compound	functional	remark	dielectric constant κ (static)
amorphous La47Ta20W19Ni14 oxide	ML-r²SCAN	a learned potential made the glass	19.2